Approximate values from a learned model for materials that may not exist (not calculations)

According to ML-r²SCAN, orthorhombic NbPt5Al4 (#38) has a mean sound speed of 2.64 km/s.
According to ML-HSE06+SOC, In0.1875Ga0.8125As0.5625P0.4375/Hg0.375Zn0.625S0.6875Se0.3125 on GaAs(001) has an estimated first layer's gap of 1.54 eV.
According to ML-r²SCAN, tetragonal Zr2CrGe (#131) has a bulk over shear modulus of 1.83.
According to ML-r2SCAN+SOC, triclinic C16H14N6O (#2) has a r2SCAN gap with the coupling of 2.82 eV.
At the ML-r2SCAN+rVV10 level, tetragonal In5Ga5Cu2S16 (#111) shows a hole mass (in the ab plane) of 2.89 m_e.
According to ML-r²SCAN, rhombohedral Ba4Ag3Zn (#166) has an elastic constant (C33) of 38 GPa.
At the ML-r²SCAN level, La2RuIrIn4 (Amm2) shows a plasmonic quality −ε1/ε2 at 633 nm of 0.00.
According to ML-r²SCAN, monoclinic Cu5Ir7 (#12) has a reflectance (633 nm) of 72.8 %.